Sr$_2$Ca$_3$Mg(010) slab in Cmmm / an ML model of the study of adsorption in HSE06+D4 (starting from r²SCAN's structures) / energy of adsorption of nitrogen from D4-corrected HSE06: -1.80 eV
Ba$_3$Ca$_3$Zn$_8$Pd$_4$S$_4$(001) slab in C2/m / ML-DFT (r2SCAN) / surface energy: 0.60 J/m^2
Sr$_2$AlGeP in P2$_1$/m, substitutional Mg impurity at the Sr site / ML-hybrid DFT (HSE06) (remark: further charges may be stable) / trap level E$_t$ − E$_v$ (0/-1): 0.98 eV
La$_9$Zr$_6$Co$_6$Cu$_{14}$Au$_{10}$ in P4/mmm / ML-DFT (r2SCAN) / formation enthalpy: -0.37 eV atom⁻¹
CaTh(PO4)2 in P21, (10-1) surface, from the bulk band edges / ML-hybrid DFT (HSE06) / ionisation energy: 8.55 eV
amorphous Si$_{0.54}$Ta$_{0.33}$Hf$_{0.13}$O$_{2.165}$ / ML-DFT (r2SCAN) (remark: a learned potential made the glass) / ε(0): 8.0
β-In$_{0.25}$Ga$_{1.75}$O$_3$/β-Al$_{0.75}$In$_{0.5}$Ga$_{0.75}$O$_3$ interface, strained to β-Al$_{0.25}$In$_{0.5}$Ga$_{1.25}$O$_3$ (010) / an ML model of a dielectric-dependent hybrid + spin-orbit coupling (remark: this method failed a lab check) / conduction band offset ΔE$_c$ (positive if lower in the first layer): 0.26 eV
SrSn(PO$_4$)$_2$ in C2/c / ML-DFT (r2SCAN) / average electron effective mass: 0.66 m_0
amorphous Si$_{0.76}$La$_{0.16}$Sc$_{0.08}$O$_{1.88}$ / ML-DFT (r2SCAN) (remark: a learned potential made the glass) / predicted E$_{gap}$ (incl. tail states): 4.49 eV
amorphous ScSrSiO$_x$N$_y$ (Sc:Sr:Si = 45:30:25, O:N = 75:25) / ML-DFT (r2SCAN) (remark: a learned potential made the glass) / predicted E$_{gap}$ (incl. tail states): 2.98 eV
Li$_4$Ni$_{13}$C$_4$ in Cmmm / ML-DFT (r2SCAN) / formation enthalpy: -0.01 eV atom⁻¹
BaHf$_{0.25}$Sn$_{0.75}$O$_3$/BaSnO$_3$ interface, strained to BaSnO$_3$ (001) / an ML model of a dielectric-dependent hybrid + spin-orbit coupling (remark: this method failed a lab check) / conduction band offset ΔE$_c$ (positive if lower in the first layer): -1.53 eV
NaCuS$_2$(114) slab in P-4m2 / ML-DFT (PBEsol) / E$_{vac}$ − E$_F$: 4.77 eV
amorphous Ta$_{0.73}$Ga$_{0.15}$Nb$_{0.12}$O$_{2.35}$ / ML-r²SCAN with HSE06's shift (remark: a learned potential made the glass; this method failed a lab check) / predicted Tauc band gap: 4.55 eV
Ir(111) on NaTaO3(001) (orthorhombic perovskite structure) / ML-r²SCAN+rVV10 (remark: this method failed a lab check) / separation work: 1.05 J/m^2
Al$_{0.875}$Ga$_{0.125}$As$_{0.0625}$Sb$_{0.9375}$/MgSe$_{0.625}$Te$_{0.375}$ interface, strained to GaSb (001) / ML-HSE06 + spin-orbit coupling (remark: this method failed a lab check) / valence band offset ΔE$_v$ (positive if lower in the second layer): 1.54 eV
ZnS$_{0.6875}$Te$_{0.3125}$/AlAs$_{0.125}$P$_{0.875}$ interface, strained to GaAs$_{0.5}$Sb$_{0.5}$ (110) / ML-HSE06 + spin-orbit coupling (remark: this method failed a lab check) / conduction band offset ΔE$_c$ (positive if lower in the first layer): 0.09 eV
amorphous Co$_{0.33}$Mg$_{0.17}$B$_{0.08}$N$_{0.42}$ / ML-DFT (r2SCAN) (remark: a learned potential made the glass) / ρ: 4.57 g/cm³
HfO$_2$ covered by SbLa / ML-DFT (r2SCAN) (remark: a learned potential made the glass) / W$_{sep}$ (unrelaxed): 2.05 J/m^2
ThO$_2$ (111) (fluorite type)/Ta (110) interface / ML-r²SCAN+rVV10 with HSE06 band edges / electron injection barrier: 1.75 eV
CaAuIn3 in I4mm / ML-DFT (r2SCAN) / formation enthalpy: -0.47 eV atom⁻¹
CeO$_2$ (111) (fluorite type)/Co (0001) interface / ML-r²SCAN+rVV10 with HSE06 band edges / electron injection barrier: 0.77 eV
YTb$_4$Zn$_6$Al$_6$ in Im-3m / ML-r²SCAN, quasi-harmonic to first order / r²SCAN orientation-averaged coefficient of linear thermal expansion at 300 K: 14.1 ppm/K
FeIr$_5$ in Cmmm, neutral Ir vacancy defect, Ir-rich conditions / ML-DFT (r2SCAN) / formation energy: 1.84 eV